Every entry in this file is a machine-learned estimate of what the listed functional would return, not a calculated or measured result. Some random noise has been added.

The estimated hybrid DFT (HSE06) total association energy (energy released when the vacancy and all dopants come together, all species neutral) for a complex of one vacancy and one In and one Sn on adjoining lattice sites in elemental silicon is 2.8 eV.
The relaxed film-substrate work of separation that estimated DFT (r2SCAN) assigns to an overlayer of Ta(110) on TiO2-terminated cubic perovskite-type SrTiO3(001) with 5.9 atoms/nm² of B at the buried interface (remark: not checked against measurements) is 2.5 J m⁻².
The relaxed work of adhesion that estimated r²SCAN+rVV10 assigns to the Sn(100)/fluorite-type CoSi2(110) interface after the addition of 11.7 atoms of N per square nanometre (remark: this method has passed no lab check, and failed one on pairs that react) is 0.63 J m⁻².
Q: What is the estimated hybrid DFT (HSE06) binding energy (positive if they attract) (between neutral defects) for a nearest-neighbor Zr_{i}–Ru_{i} pair in hafnon (hafnium silicate)? A: about 1.19 eV.
For a complex of Be occupying one Mo site and an added Nb atom on top of the layer at nearest-neighbour separation in monolayer MoSe2, the pair dissociation energy (energy needed to split the neutral pair into isolated neutral defects) at the estimated hybrid DFT (HSE06) level of theory is 4.6 eV.
For Cl_O-Ca_Ge in tetragonal GeO2, we find the estimated hybrid DFT (HSE06) binding energy (positive if they attract) (between neutral defects) to be 3.72 eV.
The estimated DFT (r2SCAN) number for the segregation energy per atom (most stable interface position minus a position inside the semiconductor) of an interface between Y5Ge3 and Si(100) containing Sn on the Si sublattice (remark: an idealized interface) is about -0.6 eV.
For an extra Zr atom between lattice sites at the interface of PtGe2 on Si(110) (remark: an idealized interface), the segregation energy (minimum dopant energy over interface sites minus its energy within the semiconductor) at the estimated DFT (r2SCAN) level of theory is -2.13 eV.
For a nitrogen–cadmium defect pair (N(Si)–Cd(Si)) in zinc-blende Si0.5Ge0.5 (F-43m, ordered alloy), the estimated hybrid DFT (HSE06) binding energy Eb (> 0 is attractive) for neutral pair from neutral constituents is about 1.2 eV.
Our estimated hybrid DFT (HSE06) estimate of the binding energy of the complex (energy cost of separating the pair) for neutral pair from neutral constituents for the complex formed by fluorine-site arsenic and the hydrogen interstitial in fluorite calcium difluoride is about 5.40 eV.
Note that the estimated r²SCAN+rVV10 relaxed work of adhesion for Sn(100) on Co2Si-type Ni2Si(210) with H at 6.4 atoms per nm² between them (remark: this method has passed no lab check, and failed one on pairs that react) is about 1.0 J m⁻².
Method: estimated hybrid DFT (HSE06); property: interstitial-to-cluster binding energy; structure: the Cr interstitial added to a vacancy decorated with three S on adjacent substitutional sites in diamond cubic elemental silicon (Fd-3m) (remark: all defects neutral); value: 1.22 eV.
According to estimated DFT (r2SCAN), the relaxed film-substrate work of separation for the CuAu(101)/TiSi2(111) (C54 type) interface with an amount of O equivalent to 0.10 ML (remark: not checked against measurements) equals 2.0 J m⁻².
